Estimates, from a fitted model

For each compound: ML-estimated lattice constant c [Angstrom]; ML-estimated formation enthalpy [eV per atom]
GeH₂I₂ (#166) is 12.80, -0.17
TmEuAl₃ (#107) is 11.56, -0.45
CoCu₂SnO₄ (#121) is 11.20, -1.21
PrBiSe (P4/nmm) is 9.18, -1.47
EuCe₂MnO₅ (#140) is 9.88, -3.34
C₄H₆N₈Zn (#88) is 9.71, -0.01
LaNi₂P₁.₄Ge₀.₆ (#139) is 10.75, -0.93
Al2V (P63/mmc) is 6.50, -0.24
C₈Rh₁₈Zn₁₁ (#127) is 4.213, -0.28
Ti₁.₄₆V₀.₅₄O₃ (#167) is 14.55, -3.03
NdFe₄Pd₈ (#139) is 8.08, -0.31
Mn₅Ge₀.₈B₂P₀.₂ (#140) is 10.62, -0.35
ZrInTe₃ (#148) is 16.45, -0.75
Ni0.86Rh0.14Ge2 (I4/mcm) is 8.38, -0.23
Cs₂CuCl₁.₈Br₂.₂ (#139) is 15.94, -1.57
YAl9Pt2 (P6/mmm) is 10.51, -0.61